{"formula": "Ni3Mn", "sg": "Pm-3m", "case": "(111) surface", "xc": "ML-RPBE", "ΔE_COOH* (RPBE) [eV]": -0.72}
{"formula": "amorphous SiO2/HfO2 with an oxide layer of 75% V and 25% Zr", "xc": "ML-r2SCAN meta-GGA", "remark": "a learned potential made the glass; this method failed a lab check; the HfO2 is largely crystalline", "change in threshold voltage [V]": -0.192}
{"formula": "Sc5Sb4Te", "sg": "C2/m", "xc": "ML-HSE06 hybrid DFT", "estimated bandgap [eV]": 0.00}
{"formula": "RuAl (110) deposited on wolframite-structured MgWO₄ (010)", "xc": "ML-r2SCAN+rVV10 with HSE06 band edges", "n-type Schottky barrier [eV]": 0.68}